Wherever a method is named below, the value is a machine-learned estimate of what it would give, not a calculation or measurement. Some random noise has been added.

Density functional theory with estimated r2SCAN puts the relaxed work of separation (impurity left on the energetically preferred surface) for TiN(001) deposited over C impurities at 4.9e14 cm⁻² on MoSi2(001) (molybdenum disilicide structure) (remark: not checked against measurements) at about 1.04 J/m2.
Method: estimated HSE06; property: binding energy (neutral pair relative to its separate neutral parts, positive if bound); structure: substitutional P on the O site and interstitial H side by side in Ga2O3; value: 1.20 eV.
Using estimated HSE06, we find that the defect-defect binding energy for the nearest-neighbour configuration of interstitial Cr and Cd at a site normally held by Ga in β-Ga2O3 (remark: all defects neutral) is 4.3 eV.
Entry for a single Te atom replacing Si at the Si(110) face beneath a layer of Ti (hcp) (remark: an idealized interface): estimated r2SCAN dopant segregation energy (positive if the dopant prefers the semiconductor interior to every interface site) = about -1.9 eV.
With estimated r2SCAN, the interfacial segregation energy for one In atom in place of a host Si atom at the interface of YGe (CrB type) on Si(110) (remark: an idealized interface) is -0.97 eV.
The pairing energy (isolated neutral defects minus neutral pair, positive if bound) obtained with estimated HSE06 for Mg on a host lattice site with the N interstitial as its nearest neighbour in Ge (Fd-3m) is about 1.8 eV.
When P on the N sublattice immediately neighbouring the Sr-on-Ga substitution in GaN is treated with estimated HSE06, the pair binding strength (energy by which the neutral pair lies below its separate neutral constituents) is 0.0 eV.
For an extra Li atom between lattice sites held at a vacant site bordered by one B in substitutional positions in silicon, we find the estimated HSE06 capture energy (drop in energy on adding one neutral interstitial to the neutral cluster) to be about 2.0 eV.
In the estimated HSE06 description of a complex of a single W interstitial and a single F interstitial at nearest-neighbour separation in orthorhombic Si2N2O, the pair dissociation energy (energy needed to split the neutral pair into isolated neutral defects) is 5.2 eV.
Property: dopant segregation energy (positive if the dopant prefers the semiconductor interior to every interface site); system: Se on a host lattice site at the boundary between Si(111) and a film of ZrCu5 (remark: an idealized interface); estimated r2SCAN value: -2.05 eV.
The interfacial work of separation obtained with estimated r2SCAN+rVV10 for Cu(111) on B-ended aluminium diboride-type ZrB2(0001) with an amount of Ti equivalent to 1/3 ML where the two meet (remark: this method has passed no lab check, and failed one on pairs that react) is about 4.0 J/m².
Modelling a single Pd interstitial at the plane of contact between Ni2Ga3 and Si(001) (remark: an idealized interface) with estimated r2SCAN, one finds that the interfacial segregation energy (energy at the preferred interface site, taking the semiconductor interior as zero) is -2.0 eV.
For reference, the estimated r2SCAN+rVV10 relaxed work of separation (impurity left on the energetically preferred surface) for a layer of Ag(001) on a substrate of scheelite-type HfGeO4(001) with O at an areal density of 7.7 nm^-2 sandwiched between them (remark: this method failed a lab check: a work of adhesion's change between two substrates) is 0.5 J/m2.
Evaluating the binding energy (cost of moving the two defects far apart, all species neutral) for Au on a host lattice site as a nearest neighbour of the Zn_i defect in silicon with estimated HSE06 gives about 1.6 eV.
